About these data: all values are estimated by a machine-learned model of the named method and are neither calculated nor measured. Some random noise has been added.

The ML-predicted r2SCAN+rVV10 data give the relaxed separation work (lower of the values for leaving the impurity on the film or on the substrate) for the W(110)/SiO2(0001) (quartz structure) junction incorporating 0.55 ML of S (remark: this method failed a lab check: a work of adhesion's change between two substrates) as about 0.4 J/m².
Using ML-predicted r2SCAN+rVV10, we find that the relaxed separation work for Cd(0001) bonded to V-ended aluminium diboride-type VB2(0001) with 7.4 atoms of B per square nanometre in between (remark: this method has passed no lab check, and failed one on pairs that react) is about 1.85 J/m².
Our ML-predicted r2SCAN+rVV10 estimate of the impurity-modified work of separation for an overlayer of Sn(100) on B-type pentoxide-type Ta2O5(100) with 6.6 atoms/nm² of Si at the buried interface (remark: this method failed a lab check: a work of adhesion's change between two substrates) is about 0.5 J/m².
Density functional theory with ML-predicted r2SCAN puts the relaxed adhesion energy (work per area to split the interface, minimized over which surface keeps the impurity) for Pt(111) in contact with SiO2(001) (α-cristobalite structure) across an interface containing S at a coverage of 3/4 ML (remark: not checked against measurements) at 0.53 J/m2.
The interfacial work of separation obtained with ML-predicted r2SCAN for the Mo(110)/rock salt-type ZrN(110) boundary decorated with 1.2e15 Mn atoms per square centimetre (remark: not checked against measurements) is about 4.2 J/m2.
If you need the relaxed work of separation (cost per unit area of detaching the film, with the impurity on the more favourable face) for the Ag(111)/ζ-Fe2N-type W2C(101) interface with a sheet density of 9.4e14 Ti atoms per cm² (remark: this method has passed no lab check, and failed one on pairs that react), ML-predicted r2SCAN+rVV10 gives about 2.9 J/m2.
For the relaxed adhesion energy (work per area to split the interface, minimized over which surface keeps the impurity) for rock salt-type NaCl(001) coated with Au(001), with C at 6.5 atoms per nm² at the boundary (remark: not checked against measurements), the ML-predicted r2SCAN value is 0.2 J/m².
The table lists the ML-predicted r2SCAN+rVV10 relaxed work of separation (impurity left on the energetically preferred surface) for the Pb(001)/lithium niobate-type LiNbO3(11-20) interface with H at 1.14 monolayer coverage (remark: this method failed a lab check: a work of adhesion's change between two substrates) as about 0.3 J/m².
The relaxed separation work for Sb(0001) on Mo-ended Mo3Si(001) (A15 structure) with 1.83 ML of Si where the two meet (remark: not checked against measurements), according to ML-predicted r2SCAN, is 0.1 J/m².
Modelling the Ag(111)/ζ-Fe2N-type W2C(101) interface after the addition of Mn at 1/2 monolayer coverage (remark: not checked against measurements) with ML-predicted r2SCAN, one finds that the relaxed work of separation (impurity left on the energetically preferred surface) is 2.3 J/m².
We report the ML-predicted r2SCAN+rVV10 impurity-modified work of separation for Pt3Sn(111) in contact with Pd-ended delafossite-type PdCoO2(0001) across an interface containing Cr at 3/4 monolayer coverage (remark: this method has passed no lab check, and failed one on pairs that react) as 4.43 J/m2.
With the ML-predicted r2SCAN functional, the interfacial work of separation for Ir(111) on ruthenium diboride-type OsB2(110) with H at a coverage of 0.55 ML trapped beneath the film (remark: not checked against measurements) works out to about 1.5 J/m2.
The relaxed work of separation that ML-predicted r2SCAN+rVV10 assigns to Al3Sc(111) bonded to Zr-ended aluminium diboride-type ZrB2(0001) with 3.5e14 atoms/cm² of Ti in between (remark: this method has passed no lab check, and failed one on pairs that react) is about 3.04 J/m².
The value we adopt for the ML-predicted r2SCAN relaxed work of separation of the Al(001)/Mg-ended KMgF3(001) (cubic perovskite structure) boundary decorated with 6.4e14 atoms/cm² of O (remark: not checked against measurements) is 0.4 J/m2.
System: the RuAl(110)/CrB-type TaB(111) interface after the addition of 2.9 atoms of S per square nanometre (remark: this method has passed no lab check, and failed one on pairs that react); functional: ML-predicted r2SCAN+rVV10; relaxed separation work: about 2.5 J/m².
The relaxed work of separation that ML-predicted r2SCAN+rVV10 assigns to MgO(001) (rock salt structure) covered first with Cl at 0.62 monolayer coverage and then with Cu3Au(111) (remark: this method failed a lab check: a work of adhesion's change between two substrates) is about 0.6 J/m².
We report the ML-predicted r2SCAN+rVV10 work of separation after relaxation for an overlayer of Rh(111) on PtCoO2(11-20) (delafossite structure) with B impurities at 5.2e14 cm⁻² at the buried interface (remark: this method has passed no lab check, and failed one on pairs that react) as 3.3 J/m2.
Method: ML-predicted r2SCAN+rVV10; property: relaxed work of separation (cost per unit area of detaching the film, with the impurity on the more favourable face); structure: the interface between Cu(111) and tugarinovite-type MoO2(010) containing 0.58 ML of B (remark: this method has passed no lab check, and failed one on pairs that react); value: 1.8 J/m2.
